Surrogate-model predictions

ScAl3(111) [Pm-3m] grown on LaPd3(100) [Pm-3m] was studied in ML-predicted r2SCAN+rVV10, where its interfacial work of separation equals 3.7 J/m². Within ML-predicted r2SCAN+rVV10, BaAg5(0001) [P6/mmm] grown on PtCoO2(0001) [R-3m] is found to have an interfacial work of separation of 3.7 J/m². Within ML-predicted r2SCAN+rVV10, ErMg(100) [Pm-3m] grown on Sm2O2Se(01-11) [P-3m1] (remark: this method failed a lab check: work of separation) is found to have an interfacial work of separation of 2.5 J/m². P63/mmc Pt2B(0001) on P4/nmm Bi2OS2(001) was studied in ML-predicted r2SCAN+rVV10 (remark: this method failed a lab check: work of separation), where its interfacial work of separation equals 1.2 J/m². Within ML-predicted r2SCAN+rVV10, BP(100) [F-43m] grown on Ba5Sb4(100) [Cmce] is found to have an interfacial work of separation of 1.6 J/m². NbGe2(10-10) [P6_222] grown on LaLuO3(100) [Pnma] was studied in ML-predicted r2SCAN+rVV10 (remark: this method failed a lab check: work of separation), where its interfacial work of separation equals 1.6 J/m². Pd4Se(110) [P-42_1c] grown on Ti6Ge5(010) [Ibam] was studied in ML-predicted r2SCAN+rVV10, where its interfacial work of separation equals 4.1 J/m². Within ML-predicted r2SCAN+rVV10, the CuZn(110)–V-terminated V3Si(111) (A15 type) interface (remark: this method has passed no lab check, and failed one on pairs that react) is found to have an interfacial work of separation of 3.6 J/m².